Estimated by a model fitted to DFT

We ran ML-estimated r2SCAN+rVV10 on P42/n Nb3Si(110) on Pm-3m ThRh3(111) and found that its work of separation is 4.5 J/m².
We ran ML-estimated r2SCAN+rVV10 on P-3m1 SnS2(0001) on P63/mmc Zr2N2S(0001) and found that its work of separation is 0.6 J/m².
We ran ML-estimated r2SCAN+rVV10 on the P6₃mc beryllium oxide (101̄0)/P2₁2₁2₁ BeO₂H₂(011) interface and found that its work of separation is 1 J/m².
We ran ML-estimated r2SCAN+rVV10 on Pmmn Cu3Al(001) on Pm-3m VTc(111) and found that its work of separation is 3.9 J/m².
When FeB-type titanium monosilicide (001) covered by cadmium(0001) is calculated with ML-estimated r2SCAN+rVV10 (remark: this method has passed no lab check, and failed one on pairs that react), the work of separation is 1.6 J/m².
We ran ML-estimated r2SCAN+rVV10 on P63/mmc Ti(0001) on Cmcm Ta3N5(001) (remark: this method failed a lab check: work of separation) and found that its work of separation is 5.1 J/m².
When the R3̄c aluminum fluoride (011̄2)/I4₁/a hafnium germanate (001) interface is calculated with ML-estimated r2SCAN+rVV10, the work of separation is 1.5 J/m².
When the Pm3̄m ZrRh₃(110)/I4̄ trinickel phosphide (110) interface is calculated with ML-estimated r2SCAN+rVV10, the work of separation is 3.5 J/m².
We ran ML-estimated r2SCAN+rVV10 on the Pm3̄m scandium trialuminide (110)/Fddd scandium(III) sulfide (001) interface (remark: this method failed a lab check: work of separation) and found that its work of separation is 1.2 J/m².
We ran ML-estimated r2SCAN+rVV10 on the Fm3̄m Co₂MnAl(111)/P3̄m1 magnesium chloride (0001) interface (remark: this method failed a lab check: work of separation) and found that its work of separation is 0.3 J/m².
When the Fd3̄m LaMg₂(111)/P6/mmm yttrium disilicide (101̄1) interface is calculated with ML-estimated r2SCAN+rVV10, the work of separation is 2 J/m².
When the P6₃/mmc ZrNi₃(101̄0)/Im3̄m molybdenum(100) interface is calculated with ML-estimated r2SCAN+rVV10, the work of separation is 4.7 J/m².
We ran ML-estimated r2SCAN+rVV10 on Hf-terminated aluminium diboride-type hafnium diboride (0001) covered by iridium(111) (remark: this method has passed no lab check, and failed one on pairs that react) and found that its work of separation is 6.2 J/m².
We ran ML-estimated r2SCAN+rVV10 on the P6̄m2 molybdenum phosphide (101̄1)/P3̄m1 neodymium oxide (0001) interface (remark: this method failed a lab check: work of separation) and found that its work of separation is 1.5 J/m².
We ran ML-estimated r2SCAN+rVV10 on the P4/mmm CoPt(100)/Ibam Ba₂ZnBi₂(011) interface (remark: this method failed a lab check: work of separation) and found that its work of separation is 2.3 J/m².
When the Pm3̄m PdCu₃(110)/P6₃/mmc cobalt(0001) interface is calculated with ML-estimated r2SCAN+rVV10, the work of separation is 3 J/m².
When the Imm2 copper germanium telluride (101)/Pm3̄m VTc(111) interface is calculated with ML-estimated r2SCAN+rVV10, the work of separation is 3.4 J/m².
We ran ML-estimated r2SCAN+rVV10 on I4/mmm NbPd3(001) on P41212 MgAs4(101) (remark: this method failed a lab check: work of separation) and found that its work of separation is 2.5 J/m².
We ran ML-estimated r2SCAN+rVV10 on the P6₃/mmc nickel antimonide (0001)/R3̄m copper indium oxide (011̄2) interface (remark: this method failed a lab check: work of separation) and found that its work of separation is 1.9 J/m².
When the P6/mmm LaZn₅(101̄0)/Fm3̄m aluminum(110) interface is calculated with ML-estimated r2SCAN+rVV10, the work of separation is 2.9 J/m².
We ran ML-estimated r2SCAN+rVV10 on the Im3̄m vanadium(100)/Fm3̄m iridium(110) interface and found that its work of separation is 6.1 J/m².
When Cmcm CaTi2O4(010) on C2/m As2Te3(100) is calculated with ML-estimated r2SCAN+rVV10 (remark: this method failed a lab check: work of separation), the work of separation is 1.2 J/m².
We ran ML-estimated r2SCAN+rVV10 on the Pnma platinum monogermanide (001)/P3̄m1 tantalum hemicarbide (101̄0) interface and found that its work of separation is 4.2 J/m².
We ran ML-estimated r2SCAN+rVV10 on rock salt-type magnesium oxide (001) covered by AgMg(110) (remark: this method failed a lab check: a work of adhesion's change between two substrates) and found that its work of separation is 0.5 J/m².